Estimated by a model fitted to DFT

NiS(02-21) deposited on Ge(110) / ML-predicted r²SCAN+rVV10 (remark: this method failed a lab check: work of separation) / work per unit area to separate the interface into two free surfaces 1.61 J m-2
Pd3S(001) deposited on SrPd5(10-10) / ML-predicted r²SCAN+rVV10 / work per unit area to separate the interface into two free surfaces 2.7 J m-2
SrHg(100) deposited on Pd4S(001) / ML-predicted r²SCAN+rVV10 / work per unit area to separate the interface into two free surfaces 2.78 J m-2
Tm(10-11) deposited on YbHg(110) / ML-predicted r²SCAN+rVV10 / work per unit area to separate the interface into two free surfaces 2.18 J m-2